A fitted model's guesses for possibly hypothetical materials:

[ML-r2SCAN] amorphous SiO2/HfO2 with a mixed-oxide dipole layer (50% Be, 50% Nb, 10.9×10¹⁴ cations/cm²) (remark: a learned potential made the glass; this method failed a lab check; the HfO2 is largely crystalline): Vth change = -0.029 V
[ML-PBEsol] Zr3In3Ni2Au4 [No. 225]: E_form = -0.46 eV atom⁻¹
[ML-r2SCAN+U] Mg14NiVO16 [No. 123]: E_form = -2.89 eV atom⁻¹
[ML-r2SCAN] Sc4Ru3Sb [No. 229], neutral vacancy on the Ru sublattice, Ru-rich regime: E_form = 0.83 eV
[ML-HSE06] NdMoO4Br [P-1], Se on Br's site (remark: further charges may be stable; 4f levels left out): donor level (+/0) above Ev = 1.56 eV
[ML-r2SCAN] La14Mg7Zn28Ge22 [No. 146]: plasma frequency ωp = 1.68 eV
[ML-HSE06+SOC] Si1−xGex (x = 0.625)/AlxGa1−xAs (x = 0.25) heterojunction on a (001) Si0.875Ge0.125 substrate (remark: this method failed a lab check): valence band offset ΔEv (positive if lower in the second layer) = 0.33 eV
[ML-r2SCAN+rVV10 with HSE06 band edges] cubic GeTe(100) on top of hexagonal MoTe2(0001): valence band offset ΔEv (positive if lower in the substrate) = 0.82 eV
[ML-r2SCAN+rVV10 with HSE06 band edges] film of Mo(110) on Ca-terminated CaTiO3(010): barrier height ΦBn = 0.35 eV
[ML-r2SCAN+rVV10] a-Si0.61Ca0.22Sc0.17O0.6N0.73 (remark: a learned potential made the glass): mass density ρm = 3.03 g/cm^3
[ML-r2SCAN+rVV10] Sn7H9SeOF [No. 62]: mh = 0.89 m_e
[an ML model of a dielectric-dependent hybrid+SOC] β-Ga2O3/β-Al1.5Ga0.5O3 on β-In0.25Ga1.75O3(010) (remark: this method failed a lab check): conduction band offset ΔEc (positive if lower in the first layer) = 1.39 eV
[ML-r2SCAN+rVV10 with HSE06 band edges] β-BaB2O4(11-20) on top of antifluorite Be2C(111): valence band offset ΔEv (positive if lower in the substrate) = -4.70 eV
[ML-r2SCAN] orthorhombic TbPdAl: G = 33.5 GPa
[an ML model of a learned potential] a-Al2O3–SiO2 (37 mol% Al2O3, 63 mol% SiO2): ρ_mass = 2.52 g/cm^3
[ML-r2SCAN+rVV10] amorphous B67Al26Y7 oxynitride with 25% N (remark: a learned potential made the glass): mass density ρm = 2.59 g/cm^3